Estimates, from a fitted model

Columns: ML-estimated atomic volume [Å³ per atom]; ML-estimated enthalpy of formation ΔH_f [eV per atom]; ML-estimated Debye temperature [kelvin]
Ba3TiCuO6 is 15.53 -2.8 337
N0.4C0.6 is 11.45 0.41 447
YAgO2 is 16.37 -2.5 304
HoMn2H6NO9 (P21/c) is 9.76 -1.5 369
CaCdHg2 is 23.5 -0.41 171
Y3Ge2I5S6 is 31.0 -1.3 179
thallium(I) metaphosphate is 16.43 -2.0 220
KLiSH4O5 is 11.25 -1.5 351
TiAsS is 16.65 -1.1 456
Ti2MnO5 is 11.51 -3.0 582
Sr7MnGe4 is 31.3 -0.57 222
TeH11C6ClO2 (P21/c) is 10.90 -0.23 245
SrCo6O6N2H2 is 11.23 -1.1 389
B4H6Se4Fe is 13.94 -0.20 236
TbV2Ge2 is 17.27 -0.62 353
DyPd2Si is 17.27 -1.0 263